Values estimated by a neural network for known or invented materials (not first-principles results):

We ran ML-r2SCAN meta-GGA on the crystalline Zr3TiN4–a-Al2O3 interface (remark: a learned potential made the glass; this method failed a lab check) and found that its eWF is 3.13 eV.

We ran ML-r2SCAN meta-GGA on Os3Zr on amorphous ZrO2 (remark: a learned potential made the glass; this method failed a lab check) and found that its eWF is 4.09 eV.

When the crystalline Ir3AlN4–a-HfO2 interface is calculated with ML-r2SCAN meta-GGA (remark: a learned potential made the glass; this method failed a lab check), the eWF is 4.53 eV.

We ran ML-r2SCAN meta-GGA on the Ir3Sc–a-SiO2 interface (remark: a learned potential made the glass; this method failed a lab check) and found that its eWF is 4.05 eV.

We ran ML-r2SCAN meta-GGA on Sn3Ti on amorphous Al2O3 with 2 O/nm² between them (remark: a learned potential made the glass; this method failed a lab check) and found that its eWF is 4.26 eV.

When the crystalline IrRu–a-ZrO2 interface is calculated with ML-r2SCAN meta-GGA (remark: a learned potential made the glass; this method failed a lab check), the eWF is 4.76 eV.

We ran ML-r2SCAN meta-GGA on the V3Ta–a-ZrO2 interface, with 4.5 O/nm² at the interface (remark: a learned potential made the glass; this method failed a lab check) and found that its eWF is 3.90 eV.

When the Ba3Ni–a-HfO2 interface, with 7 O/nm² at the interface is calculated with ML-r2SCAN meta-GGA (remark: a learned potential made the glass; this method failed a lab check), the eWF is 3.38 eV.